Surrogate-model predictions

P-3m1 Sc2C(0001) on Pm-3m LaZn(110) by ML-r2SCAN+rVV10 -> W_sep 1.96 J/m^2
rock-salt NaI(100)/hexagonal MgTe(10-10) by ML-r2SCAN+rVV10 -> W_sep 0.25 J/m^2